{"compound": "rhombohedral Y2ScTa3Ni6O18", "space_group": "R3, rhombohedral", "method": "ML-r2SCAN+U", "remark": "without LO-TO splitting", "highest optical phonon frequency at Γ [cm⁻¹]": 801}
{"compound": "monoclinic Sr2BiSbO6", "space_group": "C2/m, monoclinic", "system": "O vacancy (Vac_O) diffusion, ion charge: -2, path: the easiest", "method": "ML-r2SCAN+U on a learned potential's paths", "migration barrier [eV]": 0.82}
{"compound": "film of tetragonal BaTiO3(110) on Si2CN4(100)", "method": "ML-r2SCAN+rVV10", "remark": "this method failed a lab check", "work of separation [J/m^2]": 1.72}
{"compound": "monoclinic Ba2SeO4", "space_group": "P2/c, monoclinic", "method": "ML-HSE06", "ε∞": 3.22}
{"compound": "Rb3CrBr6", "space_group": "R-3c", "method": "ML-r2SCAN+U", "conduction-band effective mass [mₑ]": 7.9}
{"compound": "orthorhombic Li6YN3", "space_group": "Pnma, orthorhombic", "method": "ML-r²SCAN", "G [GPa]": 53}
{"compound": "trigonal Ti4In2ON", "space_group": "P-3m1, trigonal", "system": "neutral O vacancy defect (Vac_O), O-rich", "method": "ML-r²SCAN", "formation energy E_f [eV]": 5.30}
{"compound": "monoclinic KRbCeThF10", "space_group": "C2/c, monoclinic", "system": "at 300 K", "method": "ML-r²SCAN", "lattice thermal conductivity κ_pure of isotopically pure material [W/(m K)]": 1.02}
{"compound": "NbGa3/AlSb(110) Schottky junction", "method": "ML-r2SCAN with HSE06 band edges", "remark": "this method failed a lab check", "electron Schottky barrier [eV]": 0.97}
{"compound": "(10-10)-oriented trigonal Mg6TeS5 surface", "space_group": "P321, trigonal", "method": "ML-r2SCAN+rVV10", "surface energy γ [J/m^2]": 0.72}
{"compound": "monoclinic CsLuP2Se7", "space_group": "C2, monoclinic", "system": "neutral Se vacancy defect (Vac_Se), Se-rich", "method": "ML-r2SCAN+rVV10", "formation energy E_f [eV]": 0.87}
{"compound": "Rb2LiIrH6", "space_group": "P-3m1", "system": "neutral Ir vacancy, Ir-rich", "method": "ML-r2SCAN+rVV10", "formation energy E_f [eV]": 2.97}